{"compound": "In0.375Ga0.625As0.0625Sb0.9375/In0.125Al0.1875Ga0.6875Sb on CdSe0.375Te0.625(110)", "method": "ML-HSE06+SOC", "remark": "this method failed a lab check", "hole barrier from the first layer into the second layer [eV]": 0.0}
{"compound": "interface of InAlAs (62.5% In) with In0.6875Ga0.3125As0.625Sb0.375 (substrate: GaSb(001))", "method": "ML-HSE06+SOC", "remark": "this method failed a lab check", "hole barrier from the first layer into the second layer [eV]": -0.4}
{"compound": "interface of ZnCdSe (50% Zn) with InAlP (93.75% In) (substrate: GaAs(001))", "method": "ML-HSE06+SOC", "remark": "this method failed a lab check", "hole barrier from the first layer into the second layer [eV]": -0.4}
{"compound": "interface of Al0.9375Ga0.0625As0.625Sb0.375 with In0.1875Al0.8125As0.125Sb0.875 (substrate: InAs(001))", "method": "ML-HSE06+SOC", "remark": "this method failed a lab check", "hole barrier from the first layer into the second layer [eV]": -0.2}
{"compound": "interface of In0.6875Al0.3125As0.75P0.25 with InAsP (43.75% P) (substrate: InP(001))", "method": "ML-HSE06+SOC", "remark": "this method failed a lab check", "hole barrier from the first layer into the second layer [eV]": -0.1}
{"compound": "interface of AlGaAs (31.25% Al) with AlGaAs (56.25% Al) (substrate: GaAs(001))", "method": "ML-HSE06+SOC", "remark": "this method failed a lab check", "hole barrier from the first layer into the second layer [eV]": 0.1}
{"compound": "interface of In0.3125Al0.6875As0.5P0.5 with In0.4375Ga0.5625As0.5625P0.4375 (substrate: GaAs0.625P0.375(001))", "method": "ML-HSE06+SOC", "remark": "this method failed a lab check", "hole barrier from the first layer into the second layer [eV]": -0.5}
{"compound": "interface of In0.4375Ga0.5625As0.625P0.375 with InAlAs (25% In) (substrate: Si0.75Ge0.25(001))", "method": "ML-HSE06+SOC", "remark": "this method failed a lab check", "hole barrier from the first layer into the second layer [eV]": 0.3}
{"compound": "ZnSe/In0.6875Ga0.3125P on Si0.0625Ge0.9375(001)", "method": "ML-HSE06+SOC", "remark": "this method failed a lab check", "hole barrier from the first layer into the second layer [eV]": -0.5}
{"compound": "In0.9375Ga0.0625As0.5P0.5/AlAs0.25Sb0.75 on InP(001)", "method": "ML-HSE06+SOC", "remark": "this method failed a lab check", "hole barrier from the first layer into the second layer [eV]": -0.4}
{"compound": "interface of In0.0625Al0.6875Ga0.25Sb with In0.5625Ga0.4375As0.5Sb0.5 (substrate: In0.3125Ga0.6875As0.625Sb0.375(001))", "method": "ML-HSE06+SOC", "remark": "this method failed a lab check", "hole barrier from the first layer into the second layer [eV]": 0.0}
{"compound": "interface of AlGaAs (31.25% Al) with GaAsP (50% P) (substrate: InP(110))", "method": "ML-HSE06+SOC", "remark": "this method failed a lab check", "hole barrier from the first layer into the second layer [eV]": -0.1}
{"compound": "GaAs/AlAs0.5625P0.4375 on GaSb(001)", "method": "ML-HSE06+SOC", "remark": "this method failed a lab check", "hole barrier from the first layer into the second layer [eV]": 0.6}
{"compound": "interface of Hg0.375Cd0.625Se0.5625Te0.4375 with CdTe (substrate: MgTe(001))", "method": "ML-HSE06+SOC", "remark": "this method failed a lab check", "hole barrier from the first layer into the second layer [eV]": -0.1}
{"compound": "Si0.625Ge0.34375Sn0.03125/GaAs0.0625Sb0.9375 on Si0.25Ge0.75(001)", "method": "ML-HSE06+SOC", "remark": "this method failed a lab check", "hole barrier from the first layer into the second layer [eV]": -0.9}
{"compound": "interface of InAs with InGaAs (50% In) (substrate: InAs(001))", "method": "ML-HSE06+SOC", "remark": "this method failed a lab check", "hole barrier from the first layer into the second layer [eV]": -0.2}